Surrogate-model predictions

surrogate HSE06 gives the Al_Si-Be_Si pair in HfSiO4 (I41/amd) a Fermi-level-dependent binding energy at mid-gap of -0.69 eV.